ML-r2SCAN gives Ru in dilute solid solution in body-centered cubic tantalum a heat of solution from its element of -1.34 eV.